ML-r2SCAN+rVV10 predicts that monoclinic In4Cs2As3PHSe5 in P2_1/c has a predicted electronic band gap of 1.32 eV.

ML-HSE06 gives interstitial O in AgScO2 in R-3m (remark: further charges may be stable) an E(0/−) - E_VBM of 1.67 eV.

ML-r2SCAN+rVV10 gives melt-quenched amorphous SiZrOxNy (Si:Zr = 78:22, O:N = 19:81) (remark: a learned potential made the glass) a formation energy of -1.52 eV per atom.

ML-r²SCAN gives triclinic Mg4Zn3O7 in P-1 a bulk elastic modulus of 163 GPa.

ML-r²SCAN gives SrAsTe in Pnma a clamped-ion permittivity ε∞ computed with the r2SCAN functional of 9.7.

ML-r²SCAN predicts that Y2Sc4O9 in R-3c has an average LTC at room temperature excluding isotope scattering, from r2SCAN Boltzmann transport calculations of 7.4 W/m·K.

ML-LDA predicts that rhombohedral Ca4B3N in R-3m has a rigidity modulus of 21.3 GPa.

ML-r2SCAN+rVV10 predicts that the (110) tetragonal AlPrSrO4 surface in I4mm (remark: 4f levels left out) has an ionization potential of 5.86 eV.

ML-r²SCAN gives the (01-13) trigonal Y2O2Se surface in P-3m1 an ionization potential of 4.92 eV.

ML-r²SCAN predicts that orthorhombic Ag2CuMn2S4H in Aem2 has a bulk elastic modulus of 56 GPa.

ML-r²SCAN gives melt-quenched amorphous SiLaTiOxNy (Si:La:Ti = 55:39:6, O:N = 74:26) (remark: a learned potential made the glass) a predicted band gap including tail states of 2.75 eV.

ML-r²SCAN predicts that tetragonal MgTa2B2 in P4/mbm has a ΔEf of -0.45 eV per atom.

ML-r2SCAN+rVV10 predicts that C2/m NbAs2(10-1) on I41/a AgTcO4(112) (remark: this method failed a lab check) has an ideal work of separation (W_sep) of 0.81 J/m².

ML-HSE06 gives triclinic C7H3Cl2NO in P-1 a predicted electronic band gap of 3.51 eV.

ML-r2SCAN+rVV10 predicts that rhombohedral SnCdNa2Br6 in R3 has an electron effective mass m* of 0.71 m₀.

ML-HSE06 predicts that monoclinic GeWO5 in P2_1 has a predicted electronic band gap of 3.84 eV.

ML-r²SCAN predicts that the (11-21) hexagonal AgRh2Mg3Y3 surface in P-62m has a specific surface energy of 1.10 J/m².

ML-r2SCAN+rVV10 predicts that melt-quenched amorphous As25Ga4Sb21Se50 (remark: a learned potential made the glass) has a density of 4.93 g/cm³.

ML-r²SCAN predicts that Ge (111) covered by LaRh3 has an interfacial energy σ of -0.75 J/m².

ML-HSE06+SOC gives the junction between GaAsSb (Sb fraction 0.4375) and In0.625Al0.375As0.75P0.25 on ZnTe(001) (remark: this method failed a lab check) a band offset CBM(In0.625Al0.375As0.75P0.25) − CBM(GaAs0.5625Sb0.4375) of 0.14 eV.

ML-r2SCAN+rVV10 with HSE06 band edges predicts that Cu3Au(111) on MgGa2O4(001) (spinel structure) has a Schottky barrier to the conduction band of 1.78 eV.

ML-r²SCAN predicts that monoclinic ThAl2SrO6 in P2_1/m has a predicted electronic band gap of 4.98 eV.

ML-r²SCAN gives the (001) orthorhombic ScOF surface in Fddd (from the bulk band edges) an ionization potential of 8.30 eV.

ML-r2SCAN+rVV10 gives monoclinic ordered K0.5Na0.25Li0.25AgTe in Cc (temperature: 300) an average LTC at room temperature excluding isotope scattering, from r2SCAN Boltzmann transport calculations of 0.36 W/m·K.